Estimates, from a fitted model

For each compound: ML-estimated thermal conductivity [W/(m K)]; ML-estimated volume modulus [gigapascals]; ML-estimated average volume per atom [Å³]; ML-estimated heat of formation [eV/atom]; ML-estimated highest phonon frequency [cm⁻¹]
BiCdCl2Se: 0.59, 37.9, 26, -0.85, 239
O8Se2Zr: 3.37, 63, 13.4, -1.56, 993
Mg2Ge0.72Si0.28: 3.89, 54, 22, -0.33, 277
FeSb: 5.6, 84, 17.7, -0.08, 255
Ba4Bi3O10Y: 0.94, 57, 18.7, -2.42, 649
MnLa2Se4: 1.25, 61, 26, -1.86, 224
Bi3Fe5O12: 3.46, 87, 13.5, -1.53, 805
Sr3IO4F3: 1.08, 63, 16.0, -2.82, 719
AgP2Tm: 17.9, 96, 18.4, -0.82, 331
AlLaOSe2 [P4/nmm]: 1.91, 74, 21, -2.33, 619
BrMnO: 3.08, 30.1, 19.1, -1.49, 676
Te0.3PdSe1.7: 2.33, 54, 21, -0.28, 246
Ag3NbS2.61Te1.39 [P-43m]: 0.78, 24.8, 27, -0.45, 388
SbSe2: 1.35, 29.6, 27, -0.21, 254
Ca2InO3Cl0.05Br0.95 [P4/nmm]: 3.22, 82, 16.3, -2.65, 654
Cl2GeO3Pr2 [I4/m]: 1.81, 70, 18.5, -2.93, 596
RbAgTe [Pnma]: 0.78, 24.1, 33, -0.71, 137
AgAlBr4O12: 1.31, 28.2, 15.1, -0.36, 932
Ag3V2BiTi4H2O17: 0.97, 97, 11.9, -2.17, 1448
Hg0.87Be0.13Te: 0.74, 44.0, 32, -0.20, 365
K3N3W [Cc]: 2.15, 37.1, 20, -0.54, 957
CeSbS2O: 0.91, 68, 21, -1.90, 481
PrTe6Tl9 [I4/mcm]: 0.414, 30.2, 32, -0.48, 139
AsCaK: 2.29, 28.7, 32, -0.99, 220
LiY0.98Gd0.02F4: 5.5, 81, 12.0, -4.08, 461
KAsS2: 1.51, 15.2, 28, -0.73, 396
CeCuN2: 8.7, 148, 13.0, -1.01, 616
Sm3In5O12 [Ia-3d]: 6.0, 158, 13.8, -2.65, 662
AgFS2: 1.00, 25.4, 19.1, -0.57, 527
Cs2TlAgBr6 [Fm-3m]: 0.364, 21.4, 35, -1.22, 186
CF3: 2.67, 6.6, 13.2, -1.71, 1446
Y0.06Sm0.94F3: 2.52, 94, 13.1, -4.41, 500